Task: estimate the ML-r2SCAN+U result for double perovskite La₂MgZrO₆.
Answer: bulk modulus B 150 GPa

Task: estimate the ML-r2SCAN result for LaMo₆Ge₈ (#148).
Answer: bulk modulus B 151 GPa

Q: What does ML-r2SCAN+rVV10 give for HfCd₁₄P₇I₁₁ (#33)?
A: The bulk modulus B is 27.1 GPa.

Task: estimate the ML-r2SCAN+rVV10 result for Fe₄Al₂N₂Se (#12).
Answer: bulk modulus B 90 GPa